Surrogate-model predictions

alpha-Al2O3 [R-3c], Cl on O's site next to interstitial K
functional: ML-predicted DFT-HSE06
remark: shallow levels aren't counted
transition level below conduction band (+2/0): 1.09 eV

monoclinic HfO₂, Fe–Mn defect pair (Fe_Hf–Mn_Hf)
functional: ML-estimated DFT-HSE06
remark: shallow levels aren't counted
transition level below conduction band (+3/+2): 5.47 eV